1. amorphous La19.4Al13.2Ti6.2O61.2: ML-r2SCAN+rVV10 (remark: a learned potential made the glass) ΔE_form -3.5 eV atom⁻¹
2. Ba3Tc2O7 (R3): ML-DFT-r2SCAN electron effective mass m* 4 m_e
3. ZrS3 monolayer supported on Td-MoTe2: ML-r2SCAN+rVV10 with HSE06 band edges (remark: this method failed a lab check) Ec − EF at the interface 0.2 eV
4. CsIrTe2 (R-3m), (01-12) surface, from the bulk band edges: ML-DFT-r2SCAN IP 3.6 eV
5. Pt (Fm-3m), dilute Mn solute: ML-DFT-r2SCAN heat of solution ΔH_sol from the pure element -2.2 eV
6. Au5Ta6Ge (Cmmm, No. 65): ML-DFT-r2SCAN formation energy -0.1 eV atom⁻¹
7. C13H15FO4 (P-1, No. 2): ML-r2SCAN+rVV10 electron effective mass m* 8 m_e
8. Sr7PtSn8O24 (P4/mmm): ML-DFT-HSE06 (remark: without LO-TO splitting) highest phonon wavenumber at q = 0 (without LO–TO splitting) 809 1/cm
9. Ni2CsS4 (P-1, No. 2): ML-r2SCAN+rVV10 electron effective mass m* 1.5 m_e
10. P63/mmc Re(10-10) on Fm-3m Cs2PtCl6(100): ML-r2SCAN+rVV10 with HSE06 band edges (remark: this method failed a lab check) Ec − EF at the interface 1.0 eV
11. amorphous Sn23.3Ga9.5Al2.5O64.7: ML-r2SCAN+rVV10 (remark: a learned potential made the glass) ΔE_form -1.9 eV atom⁻¹
12. PmCaAgF6 (Imm2, No. 44): ML-DFT-r2SCAN (remark: 4f levels left out) predicted band gap Eg 3.4 eV